Estimates, from a fitted model

# ML-estimated dielectric constant ε_∞; ML-estimated volume per atom [Å³ per atom]
GdSbO4, 3.96 13.14
KP3, 5.8 26.6
AgSn2F5, 3.31 17.13
HoTiO3 (No. 62), 4.32 11.52
NdAgO2, 4.44 18.19
RbSn3I13, 4.84 44.9
Al0.23In0.02Ga0.7275B0.0225N, 4.85 11.18
Al0.89In0.11N, 4.36 10.94